Machine-learning estimates, not calculations

When the Sr3P2O8(01-12)/NaBr(110) interface is calculated with surrogate r²SCAN+rVV10, the work of separation is 0.48 J/m^2.
When the SrSnO3(101)/RbAu(100) interface is calculated with surrogate r²SCAN+rVV10, the work of separation is 1.23 J/m^2.
We ran surrogate r²SCAN+rVV10 on the YPt3(100)/KAs(001) interface (remark: this method failed a lab check: work of separation) and found that its work of separation is 1.02 J/m^2.
We ran surrogate r²SCAN+rVV10 on Cmcm CrB(111) on Cmcm TiSi2(001) and found that its work of separation is 3.45 J/m^2.